Estimates, from a fitted model

Columns: ML-estimated bulk modulus [GPa]; ML-estimated average atomic volume [Å³]; ML-estimated highest phonon frequency [cm⁻¹]
Zn$_2$GaVN$_4$ is 166, 11.57, 830
CsSiBO$_4$ (Pna2$_1$, orthorhombic) is 61, 14.00, 1200
RbHgCl3 (Pm-3m) is 32.2, 29.7, 210
Zr$_5$Si$_{0.3}$Ge$_{2.7}$Ru$_{0.5}$ is 129, 18.99, 320
MgF is 66, 12.40, 380
Pr$_2$Fe$_6$NiB$_{13}$ is 201, 9.62, 840
Al0.71Fe0.29O2H is 131, 8.43, 2100
Be$_2$Si$_{0.25}$Zr$_{0.75}$O$_4$ is 183, 9.28, 1100